ML estimates for real and hypothetical materials

ML-DFT (r2SCAN) predicts that Ga and P on each other's sites in InGa2P3 (space group F-43m) (charge: 0) has an energy to exchange two nearby atoms of 2.48 eV.